ML estimates for real and hypothetical materials (not first-principles results)

Calculations on Mo3Ge deposited on gallium nitride (000-1) with ML-r²SCAN yield an interface energy of 1.75 J/m².
With ML-r²SCAN, we obtain for niobium trialuminide deposited on InAlP2 (001) an interface energy of 1.02 J/m².
Calculations on yttrium dicarbide deposited on InGaAs2 (001) with ML-r²SCAN yield an interface energy of -0.34 J/m².
With ML-r²SCAN, we obtain for ZrRuSi deposited on cadmium sulfide (000-1) an interface energy of -0.37 J/m².
With ML-r²SCAN, we obtain for tungsten deposited on aluminum arsenide (001) an interface energy of 2.18 J/m².
With ML-r²SCAN, we obtain for AuPb2 deposited on AlGaSb2 (001) an interface energy of 0.46 J/m².
With ML-r²SCAN, we obtain for platinum monogermanide deposited on cadmium sulfide (0001) an interface energy of 0.89 J/m².
Calculations on WGe2 on AlN(000-1) with ML-r²SCAN yield an interface energy of 2.39 J/m².
Calculations on CuGa2 deposited on 3C-SiC (100) with ML-r²SCAN yield an interface energy of 1.57 J/m².
Calculations on pentatungsten trisilicide deposited on 4H-SiC (000-1) with ML-r²SCAN yield an interface energy of 2.24 J/m².
Calculations on Mg2Au on diamond(001) with ML-r²SCAN yield an interface energy of 4.17 J/m².
Calculations on Cr on Ga2AsP(001) with ML-r²SCAN yield an interface energy of 1.52 J/m².
Calculations on PtSn deposited on zinc oxide (10-10) with ML-r²SCAN yield an interface energy of 1.25 J/m².
With ML-r²SCAN, we obtain for Zr3Fe deposited on c-BN (001) an interface energy of 2.55 J/m².
With ML-r²SCAN, we obtain for dimolybdenum nitride deposited on 4H-SiC (000-1) an interface energy of 1.10 J/m².
Calculations on α-FeSi2 deposited on indium arsenide (100) with ML-r²SCAN yield an interface energy of 1.81 J/m².
Calculations on Be on Ga2AsSb(110) with ML-r²SCAN yield an interface energy of 1.60 J/m².
With ML-r²SCAN, we obtain for palladium monotelluride deposited on AlGaAs2 (001) an interface energy of 0.63 J/m².
Calculations on TiPdGe deposited on aluminum nitride (0001) with ML-r²SCAN yield an interface energy of 1.85 J/m².
Calculations on RuSb deposited on zinc oxide (10-10) with ML-r²SCAN yield an interface energy of 1.18 J/m².
Calculations on AuZn deposited on InAlAs2 (110) with ML-r²SCAN yield an interface energy of 0.59 J/m².
With ML-r²SCAN, we obtain for palladium monotelluride deposited on zinc oxide (000-1) an interface energy of 1.12 J/m².
Calculations on La2Ni3 on InGaAs2(110) with ML-r²SCAN yield an interface energy of -1.84 J/m².
With ML-r²SCAN, we obtain for MoPt2Si3 deposited on AlGaAs2 (001) an interface energy of 0.83 J/m².
With ML-r²SCAN, we obtain for terbium deposited on aluminum arsenide (110) an interface energy of -2.29 J/m².
Calculations on chromium monoboride deposited on InGaP2 (110) with ML-r²SCAN yield an interface energy of 1.91 J/m².
With ML-r²SCAN, we obtain for TiRh3 deposited on boron arsenide (001) an interface energy of 0.71 J/m².
Calculations on ZrRu on CdSe(0001) with ML-r²SCAN yield an interface energy of 0.22 J/m².
With ML-r²SCAN, we obtain for RhGa deposited on aluminum nitride (000-1) an interface energy of 2.19 J/m².
Calculations on Hf2Ga deposited on gallium nitride (10-10) with ML-r²SCAN yield an interface energy of -0.79 J/m².
Calculations on dimolybdenum carbide deposited on β-Ga2O3 (010) with ML-r²SCAN yield an interface energy of 2.27 J/m².
With ML-r²SCAN, we obtain for TiGa3 deposited on zinc telluride (001) an interface energy of 0.98 J/m².